Surrogate-model predictions

surrogate r2SCAN predicts that the interstitial Br atom with charge +1 in LiTaO3 (R3c) (rhombohedral) has a migration barrier of 1 eV.
ML-r2SCAN predicts that Fe migration by the interstitial mechanism in HfO2 (Pca21) (polar orthorhombic, charge +2) has a migration energy of 2.73 eV.